- YMo3N6 (P63/mcm): ML-revTPSS predicted E<sub>gap</sub> 0.0 eV